{"formula": "CsYCd2S4", "sg": "C2/m", "xc": "ML-r2SCAN+rVV10", "E_f [eV/atom]": -1.46}
{"formula": "Tl4Zr2OF12", "sg": "P1", "xc": "ML-r2SCAN+rVV10", "E_f [eV/atom]": -3.09}
{"formula": "V2Zn9Ni5Pt6", "sg": "Cm", "xc": "ML-DFT (r2SCAN)", "E_f [eV/atom]": -0.39}
{"formula": "Y2HfN2", "sg": "Immm", "xc": "ML-DFT (r2SCAN)", "E_f [eV/atom]": -1.52}
{"formula": "KNaCr4S8", "sg": "F-43m", "xc": "ML-DFT (r2SCAN)", "E_f [eV/atom]": -1.00}
{"formula": "ScAgPo2", "sg": "P-3m1", "xc": "ML-HSEsol", "E_f [eV/atom]": -0.69}
{"formula": "YAg2Sn5Pt4Au12", "sg": "Fm-3m", "xc": "ML-DFT (r2SCAN)", "E_f [eV/atom]": -0.23}
{"formula": "Ir8Ga2Sn", "sg": "Imm2", "xc": "ML-DFT (r2SCAN)", "E_f [eV/atom]": -0.11}
{"formula": "Ca2SnSiO4Br2", "sg": "P-1", "xc": "ML-r2SCAN+rVV10", "E_f [eV/atom]": -2.64}
{"formula": "SrTh3Ir8", "sg": "R3m", "xc": "ML-DFT (r2SCAN)", "E_f [eV/atom]": -0.80}
{"formula": "BaReH9", "sg": "P-1", "xc": "ML-HSEsol", "E_f [eV/atom]": -0.32}
{"formula": "Li6ThTi2N6", "sg": "P-31m", "xc": "ML-DFT (r2SCAN)", "E_f [eV/atom]": -1.16}